Estimates, from a fitted model

# ML-estimated transverse speed of sound [km/s]; ML-estimated Debye temperature Θ_D [kelvin]; ML-estimated highest zone-center phonon frequency [cm⁻¹]
NaSi$_{2}$Se 2.55 294 497
Pb$_{0.7}$Ba$_{0.3}$Se [Fm$\bar{3}$m] 1.83 176 114
ZrFeSb 2.77 328 262
molybdenum monocarbide (MoC) 5.1 756 591
Cr1.99Mn0.01AlC 4.51 656 642
Mg0.25Zn0.75F2 2.98 446 555
Zn(ClO3)2 2.09 272 1100
SrFe$_{2}$As$_{1.72}$P$_{0.28}$ 2.57 284 313
CsEu$_{2}$Cl$_{5}$ 1.70 179 223
Pr2FeAs 1.94 213 209
B$_{6}$Mn$_{2}$Tb$_{3}$ 4.04 535 765
Ti$_{3}$AlBN 5.5 727 692
YFeS3 2.88 319 365
BaCu$_{1.9}$Ag$_{0.1}$Te$_{2}$ [Pnma] 1.78 189 181
Zn0.518Cd0.222Fe0.18Mg0.08Mn1.99O4 3.32 484 695
Si$_{0.85}$Be$_{2}$P$_{0.15}$O$_{4}$ 5.7 914 1194
Ti$_{0.8}$Hf$_{0.2}$N$_{0.98}$ 5.1 701 626
TbRuC$_{2}$ 3.32 438 1002
Hf$_{3}$Lu$_{4}$O$_{12}$ [P$\bar{1}$] 3.06 417 769
Ba2.99Mg0.01Fe1.92Al0.08Ge3O12 2.68 370 878
Dy$_{5}$(SiSn)$_{2}$ 2.62 272 298
Nd$_{4}$Fe$_{2}$O$_{9}$ 3.05 415 664
Be3As2 3.72 495 602
Ba$_{3}$Hf$_{2}$H$_{6}$S$_{10}$ 1.95 221 1581
Ti$_{2}$AlC$_{0.4}$N$_{0.6}$ [P6$_{3}$/mmc] 5.4 731 642
Zn$_{0.74}$Cd$_{0.18}$Mg$_{0.08}$Co$_{1.9701}$Fe$_{0.0199}$O$_{4}$ 3.47 519 681
Mn$_{1.071}$Ag$_{0.02}$Cd$_{0.009}$Se$_{0.95}$S$_{0.05}$ 1.99 227 259
ZrNiAs 3.01 365 285
Mn5Si0.71B2P0.29 4.17 589 646